However they are worded, all statements below give machine-learned estimates of the named method's results, not calculations or measurements. Some random noise has been added.

The estimated r2SCAN minimum segregation energy (interface minus semiconductor interior, at the most favourable site) for the Hf2Au/silicon (110) interface with substitutional aluminum (remark: an idealized interface) is -1.03 eV.
For the dopant segregation energy for bismuth occupying one Si site located at the silicon (100)/palladium diarsenide (relaxed from COD 9012346) boundary (remark: an idealized interface), the estimated r2SCAN value is -0.97 eV.
The short answer is that the estimated r2SCAN segregation energy (minimum dopant energy over interface sites minus its energy within the semiconductor) for zinc on the Si sublattice where BaGe6 meets silicon (100) (remark: an idealized interface) is -2.05 eV.
The table lists the estimated r2SCAN dopant segregation energy for an interstitial chromium atom at an interface site in the cobalt disilicide/silicon (110) stack (remark: an idealized interface) as -2.8 eV.
With exchange and correlation described by estimated r2SCAN, the interfacial segregation energy for boron on a host lattice site located at the silicon (111)/tungsten diboride boundary (remark: an idealized interface) is -0.2 eV.
Entry for one magnesium atom in place of a host Si atom located at the silicon (100)/ZrVSi boundary (remark: an idealized interface): estimated r2SCAN minimum segregation energy (interface minus semiconductor interior, at the most favourable site) = -1.6 eV.
The estimated r2SCAN solute segregation energy (energy with the dopant at its preferred interface site less that with it in the semiconductor) for the Au_i defect sitting between the cobalt monosilicide film and the silicon (110) surface (remark: an idealized interface) is about -3.2 eV.
As for one iron atom in an interstitial position at the buried interface of Ru2Si (Co2Si type)-covered germanium (111) (remark: an idealized interface), the minimum segregation energy (interface minus semiconductor interior, at the most favourable site) with estimated r2SCAN comes out at -2.3 eV.
The estimated r2SCAN solute segregation energy (energy with the dopant at its preferred interface site less that with it in the semiconductor) for a single boron interstitial at the interface of ytterbium on silicon (111) (remark: an idealized interface) is about -3.5 eV.
In estimated r2SCAN, the solute segregation energy (energy with the dopant at its preferred interface site less that with it in the semiconductor) associated with the B_i defect at the plane of contact between nickel germanide and silicon (110) (remark: an idealized interface) is about -3.3 eV.
